Surrogate-model predictions

Crystal; Symmetry; Case; Method; Remark; Result
4H-SiC; -; (P_C–V_Si) defect complex; surrogate hybrid DFT (HSE06); -; binding energy of the complex for (P_C–V_Si)²⁻ formed from P_C¹⁺ + V_Si³⁻ (> 0 is attractive) 3.43 eV
wurtzite AlN; P6₃mc, No. 186; (P_N–Si_Al) defect complex; estimated hybrid DFT (HSE06); -; binding energy of the complex for neutral pair from neutral constituents (> 0 is attractive) 0.43 eV
zinc-blende InP; F4̄3m, No. 216; vacancy-mediated Te diffusion on the P sublattice, net charge 0; surrogate DFT (r2SCAN); -; migration barrier 2.44 eV
alpha-quartz SiO₂; P3₂21, No. 154; (Na_Si–Zr_Si) defect complex; ML-estimated hybrid DFT (HSE06); -; binding energy of the complex for Fermi level at the conduction band minimum (> 0 is attractive) -0.03 eV
MgO; Fm-3m; interstitial Cl next to interstitial Li; surrogate hybrid DFT (HSE06); shallow levels aren't counted; (1+/0) defect level above the top of the valence band 3.8 eV
InGaZnO4; P2/m; B migration by the interstitial mechanism, ordered crystalline, charge +1; ML-estimated DFT (r2SCAN); -; migration barrier 1.28 eV
baddeleyite-type HfO₂; -; (Al_Hf–Nᵢ) defect complex; surrogate hybrid DFT (HSE06); shallow levels aren't counted; (2-/4-) defect level above the top of the valence band 4 eV
α-Al2O3; R-3c; Cl on O's site next to Ge on Al's site; ML-hybrid DFT (HSE06); -; binding energy of the complex for neutral pair from neutral constituents (> 0 is attractive) 3.87 eV
wurtzite GaN; -; (Ag_Ga–Nb_Ga) defect complex; estimated hybrid DFT (HSE06); -; binding energy of the complex for (Ag_Ga–Nb_Ga)²⁺ formed from Ag_Ga⁰ + Nb_Ga²⁺ (> 0 is attractive) 0.44 eV
diamond cubic Si; Fd3̄m, No. 227; (Coᵢ–Crᵢ) defect complex; ML-hybrid DFT (HSE06); -; binding energy of the complex for Fermi level at the conduction band minimum (> 0 is attractive) 0.58 eV
zinc-blende ZnS; F4̄3m, No. 216; (Ga_Zn–Nᵢ) defect complex; ML-hybrid DFT (HSE06); shallow levels aren't counted; (1+/0) defect level above the top of the valence band 0.74 eV
Cu2O; Pn-3m; Ta migration by the interstitial mechanism, cuprite, charge +2; ML-predicted DFT (r2SCAN); -; migration barrier 0.72 eV
2H-WSe₂; -; (In_W–P_Se) defect complex; ML-hybrid DFT (HSE06); shallow levels aren't counted; (1-/2-) defect level above the top of the valence band 0.76 eV
diamond-cubic Ge; Fd-3m; B on Ge's site next to Zn on Ge's site; estimated hybrid DFT (HSE06); -; binding energy of the complex for neutral pair from neutral constituents (> 0 is attractive) -0.6 eV
zinc-blende GaP; F4̄3m, No. 216; (Ti_Ga–Liᵢ) defect complex; estimated hybrid DFT (HSE06); shallow levels aren't counted; (1+/0) defect level above the top of the valence band 1.39 eV
zinc-blende AlAs; F4̄3m, No. 216; diffusion of interstitial N, singly positive; ML-estimated DFT (r2SCAN); -; migration barrier 1.61 eV
antiferrodistortive SrTiO₃; -; (B_Ti–Mo_Sr) defect complex; ML-hybrid DFT (HSE06); -; binding energy of the complex for neutral pair from neutral constituents (> 0 is attractive) 2.8 eV
HfSiO4; I41/amd; Zn on Si's site next to interstitial F; ML-hybrid DFT (HSE06); -; binding energy of the complex for (Zn_Si–Fᵢ)⁰ formed from Zn_Si⁰ + Fᵢ⁰ (> 0 is attractive) 1.22 eV
ZrO2; P21/c; Re migration by the interstitial mechanism, monoclinic, charge +3; ML-estimated DFT (r2SCAN); -; migration barrier 2.92 eV
beta-Ga₂O₃; C2/m, No. 12; (Mo_Ga–Cᵢ) defect complex; ML-estimated hybrid DFT (HSE06); -; binding energy of the complex for neutral pair from neutral constituents (> 0 is attractive) 0.63 eV
zinc-blende BAs; F4̄3m, No. 216; diffusion of interstitial Ta, triply positive; ML-DFT (r2SCAN); -; migration barrier 2.48 eV
hexagonal BN; -; (Ca_B–Cd_B) defect complex; surrogate hybrid DFT (HSE06); shallow levels aren't counted; (1-/2-) defect level below the bottom of the conduction band 2.07 eV
zinc-blende ZnSe; F4̄3m, No. 216; (Be_Zn–Mnᵢ) defect complex; ML-predicted hybrid DFT (HSE06); shallow levels aren't counted; (1+/0) defect level above the top of the valence band 1.94 eV